ML estimates (not simulated directly).

* La2Si2O7(011)/RuSi(110): ML-r2SCAN+rVV10 with HSE06 band edges valence offset (film less substrate) -3.0 eV
* CaO2H2(0001)/SiO2(110) (I-42d): ML-r2SCAN+rVV10 with HSE06 band edges valence offset (film less substrate) 1.3 eV
* NiO(100)/ZnGeN2(010): ML-r2SCAN+rVV10 with HSE06 band edges valence offset (film less substrate) -0.2 eV
* MgAl2O4(111)/Cu2O(111): ML-r2SCAN+rVV10 with HSE06 band edges valence offset (film less substrate) -2.1 eV
* C2221 Y3TaO7(010) on P63/mmc WS2(0001): ML-r2SCAN+rVV10 with HSE06 band edges valence offset (film less substrate) -1.2 eV
* Fm-3m HoN(100) on Pm-3m CsBr(110): ML-r2SCAN+rVV10 with HSE06 band edges (remark: 4f levels left out) valence offset (film less substrate) 3.0 eV
* RbHoS2(0001)/Ge(111): ML-r2SCAN+rVV10 with HSE06 band edges (remark: 4f levels left out) valence offset (film less substrate) -0.4 eV
* SiSe2(010)/RbHoS2(0001): ML-r2SCAN+rVV10 with HSE06 band edges (remark: 4f levels left out) valence offset (film less substrate) -2.2 eV
* P63/mmc MoS2(0001) on Fm-3m K2PtCl6(100): ML-r2SCAN+rVV10 with HSE06 band edges valence offset (film less substrate) 1.0 eV
* BaSiN2(010)/CdTe(100), lattice match 2: ML-r2SCAN+rVV10 with HSE06 band edges valence offset (film less substrate) 0.6 eV
* NaBr(100)/rhombohedral B2O3(01-12): ML-r2SCAN+rVV10 with HSE06 band edges valence offset (film less substrate) 1.9 eV
* cubic CuI(110)/InPO4(010): ML-r2SCAN+rVV10 with HSE06 band edges valence offset (film less substrate) 3.0 eV